Properties predicted by machine learning for known or invented materials.

With ML-r2SCAN, we obtain for tetragonal Sr₂CaGe₂OS₆ [P-42₁m] (absolute temperature 300 K) an isotopically pure lattice thermal conductivity of 1.23 W/(m K). Calculations on Ba2HfOF6 [Cc] (at 300 K) with ML-r2SCAN yield an isotopically pure lattice thermal conductivity of 1.12 W/(m K). Calculations on triclinic Ac₂LaPu₂UO₁₅ [P-1] (absolute temperature 300 K) with ML-r2SCAN yield an isotopically pure lattice thermal conductivity of 2.99 W/(m K). With ML-r2SCAN, we obtain for tetragonal ZnB₂GeN₄ [I-42m] a mean lattice thermal conductivity with one isotope of each element at 300 K by the Boltzmann equation in r2SCAN of 62 W/(m K). With ML-r2SCAN, we obtain for Zr7Be8Ge9O40 [P21/c] a mean lattice thermal conductivity with one isotope of each element at 300 K by the Boltzmann equation in r2SCAN of 7.2 W/(m K). With ML-r2SCAN, we obtain for monoclinic K₅ReO₆ [C2/m] (absolute temperature 300 K) an isotopically pure lattice thermal conductivity of 1.54 W/(m K). With ML-r2SCAN, we obtain for orthorhombic Sr₇SnN₆ [Pbcn] (absolute temperature 300 K) an isotopically pure lattice thermal conductivity of 1.82 W/(m K). Calculations on rhombohedral HgAlPSe [R3m] (absolute temperature 300 K) with ML-r2SCAN+rVV10 yield an isotopically pure lattice thermal conductivity of 2.73 W/(m K). Calculations on tetragonal CS [P4₂/mmc] with ML-r2SCAN yield a mean lattice thermal conductivity with one isotope of each element at 300 K by the Boltzmann equation in r2SCAN of 20.5 W/(m K). Calculations on monoclinic GeNO₄ [C2/m] (absolute temperature 300 K) with ML-r2SCAN+U yield an isotopically pure lattice thermal conductivity of 5.3 W/(m K). With ML-r2SCAN, we obtain for Zn3Ta2O8 [C2/c] a mean lattice thermal conductivity with one isotope of each element at 300 K by the Boltzmann equation in r2SCAN of 6.0 W/(m K). With ML-r2SCAN, we obtain for DyErO2S [P3m1] (temperature: 300) a mean lattice thermal conductivity with one isotope of each element at 300 K by the Boltzmann equation in r2SCAN of 14.7 W/(m K).